triclinic Sc₄Te₃Pd₃Se₆ in P-1, (1-11) surface plane
functional: an ML model of the study of adsorption in HSE06 (starting from r2SCAN's structures)
HSE06 adsorption energy of H: 0.1 eV

orthorhombic Si₃Ir₂Rh₂I₃ in Pmn2₁
functional: ML-r2SCAN meta-GGA
E_f: -0.5 eV per atom

orthorhombic MgPtIn in Pnma, (013) surface plane
functional: ML-r2SCAN+rVV10
E_vac − EF: 4.1 eV

C13H9N5O5Mg in C2/c
functional: ML-r2SCAN+rVV10
hole effective mass: 10 m0

triclinic LiO₂ in P-1
functional: ML-r2SCAN meta-GGA
bulk modulus B0: 36 GPa

tetragonal BaSrNiSn₄Au₃ in P-4m2
functional: ML-r2SCAN meta-GGA
Drude plasma energy ħΩ_p: 4.4 eV

trigonal Mg₃Te₂S in P3m1
functional: ML-r2SCAN meta-GGA
predicted E_gap: 2.2 eV

monoclinic Ba₇Er₁₄Hf₂MoO₃₅ in Pc
functional: ML-r2SCAN meta-GGA
r2SCAN-BTE orientationally averaged lattice thermal conductivity at 300 K in the isotopically pure limit: 2.3 W m-1 K-1

ZrO₂ with a crystalline Mo₃Rh overlayer, with 4.5 O/nm² at the interface
functional: ML-r2SCAN meta-GGA
remark: a learned potential made the glass
work of separation with slabs frozen at the interface geometry: 3.0 J m⁻²

LiAlSiO4 in Imma
functional: ML-HSE06 hybrid DFT
predicted E_gap: 7.7 eV

tetragonal CuGa₂AsSe₂ in I-4m2, Mg at the Cu position
functional: ML-r2SCAN with HSE06 band edges
remark: further charges may be stable
(+/0) CTL above the VBM: 0.9 eV

cubic ordered In₀.₈₇₅Al₀.₁₂₅P in F-43m, vacancy on the P sublattice
functional: ML-DD-RSH-CAM
remark: further charges may be stable
(+/0) CTL above the VBM: 1.2 eV

monoclinic SrLuInO₄ in Cm, (22-1) surface plane, from the bulk band edges
functional: ML-r2SCAN meta-GGA
VBM depth below vacuum: 5.4 eV

monoclinic ZrAl₂SiMo₂O₁₃ in C2
functional: ML-HSE06 hybrid DFT
high-frequency relative permittivity: 3.5

YPt₂ (100) deposited on Ca₄P₂O (001)
functional: ML-r2SCAN+rVV10
remark: this method failed a lab check
work of interfacial separation: 1.7 J m⁻²

Sn(SH)I in P63mc
functional: ML-HSE06 hybrid DFT
predicted E_gap: 2.2 eV

tetragonal Ba₂CaCd₆As₆ in P4/m
functional: ML-r2SCAN meta-GGA
bulk modulus B0: 49 GPa

Tc (0001) on CaHCl (001)
functional: ML-r2SCAN+rVV10 with HSE06 band edges
remark: this method failed a lab check
Ec − EF at the interface: 1.6 eV

cubic Li₂Zn₂Co₈O₅F₁₉ in P23, at 300 kelvin
functional: ML-r2SCAN+U
lattice thermal conductivity without isotope scattering: 5 W m-1 K-1

Li2USe3 in C2/m
functional: ML-HSE06 hybrid DFT
predicted E_gap: 2.1 eV

hexagonal BaYSi₄N₇ in P6₃mc
functional: ML-HSE06 hybrid DFT
predicted E_gap: 4.2 eV

orthorhombic Sr₂Sn in Pnma
functional: ML-r2SCAN meta-GGA
remark: without LO-TO splitting
highest optical phonon frequency at Γ: 143 1/cm

tetragonal SrTa₂O₆ in P4₂/mnm, pair of Sr_Ta and Ta_Sr antisite defects, charge: 0
functional: ML-r2SCAN meta-GGA
swap energy ΔE_swap for two nearby atoms: 3.9 eV

monoclinic NiIrTe₄ in P2/m, (100) surface plane
functional: ML-r2SCAN meta-GGA
E_vac − EF: 5.0 eV